Machine-learning estimates, not calculations

{"compound": "HfZrO4", "space_group": "Pc", "system": "C on Hf's site next to Zn on Zr's site, an ordered alloy", "method": "ML-HSE06", "remark": "shallow levels aren't counted", "thermodynamic +1/0 level above the valence band [eV]": 0.94}
{"compound": "tetragonal SrTiO3", "system": "C on Sr's site next to F on O's site", "method": "ML-HSE06", "remark": "shallow levels aren't counted", "transition level above valence band (+3/+1) [eV]": 2.29}
{"compound": "α-Al2O3", "system": "complex of the Na_i defect and one Ga atom in place of a host O atom at nearest-neighbour separation", "method": "estimated HSE06", "remark": "shallow levels aren't counted", "thermodynamic charge transition level (+6/+4) from the valence band [eV]": 1.29}
{"compound": "m-HfO2", "system": "Zr on Hf's site next to interstitial Na", "method": "surrogate HSE06", "remark": "shallow levels aren't counted", "0/-1 level, VBM-referenced [eV]": 5.45}